# Surrogate-model predictions for possibly hypothetical materials (not simulated directly)

Calculations on Zn5GeMo2Ru2Pt18 (I4mm) with ML-r²SCAN yield an electron-phonon resistivity at 300 K of 36 μΩ cm.

With ML-r2SCAN+rVV10, we obtain for a-Si₁₆As₃₉Se₄₅ (remark: a learned potential made the glass) a ΔE_form of -0.1 eV/atom.

Calculations on a neutral N-site vacancy (V_N) in Mn₅ON₄ (#71) (nitrogen-rich environment) with ML-r²SCAN yield an energy of formation of 0.7 eV.

With ML-r²SCAN, we obtain for In₂Hf₈S₂N₅ (#187) a plasma frequency of 3.3 eV.

With ML-r²SCAN, we obtain for the (111) Ag₂TeO₄ surface (#70) an adsorption energy E_ads of N at the r2SCAN level of 2.7 eV.

With ML-r2SCAN+rVV10 with HSE06 band edges, we obtain for the interface between Ag(001) and antifluorite-type Li₂O(110) a barrier height Φ_Bn of 3.8 eV.

With ML-r2SCAN+rVV10, we obtain for amorphous Zn66W25Te9 oxide (remark: a learned potential made the glass) a tensile modulus of 60 GPa.

With ML-r2SCAN+rVV10, we obtain for amorphous Al57Cu43 oxide (remark: a learned potential made the glass) a ΔE_form of -2.5 eV/atom.